Estimates for ideal, clean interfaces

When P6/mmm TaB2(10-11) on P63/mmc SrAgP(10-10) is calculated with ML-r2SCAN+rVV10 (remark: this method failed a lab check: work of separation), the work of separation per unit area is 0.8 J/m².
When copper(I) bromide (111)A covered by aluminum arsenide (111)A is calculated with ML-r2SCAN+rVV10, the work of separation per unit area is 1.2 J/m².
We ran ML-r2SCAN+rVV10 on PtSn(10-10) covered by tantalum nitride (10-10) [P-6m2] and found that its work of separation per unit area is 1 J/m².
When Ta2Se(001) covered by Pd3S(001) is calculated with ML-r2SCAN+rVV10, the work of separation per unit area is 1.2 J/m².
We ran ML-r2SCAN+rVV10 on bismuth(0001) in contact with indium tantalate (−111) (remark: this method failed a lab check: a work of adhesion's change between two substrates) and found that its interface separation energy is 0.4 J/m².
When LuPd(110) covered by tin(101) is calculated with ML-r2SCAN+rVV10, the work of separation per unit area is 2.1 J/m².
We ran ML-r2SCAN+rVV10 on tantalum carbide (100) covered by gallium(111) and found that its work of separation per unit area is 1.5 J/m².
We ran ML-r2SCAN+rVV10 on Zr2N2S(0001) covered by titanium diselenide (0001) (remark: this method failed a lab check: work of separation) and found that its work of separation per unit area is 0.7 J/m².